Machine-learning estimates, not calculations

crystal; theory; separation work [J m⁻²]
hexagonal TaGe2(10-11) on top of cubic Po(100); ML-estimated r2SCAN+rVV10; 1.24
monoclinic Hf2Te(100) on top of hexagonal La(0001); ML-estimated r2SCAN+rVV10; 1.94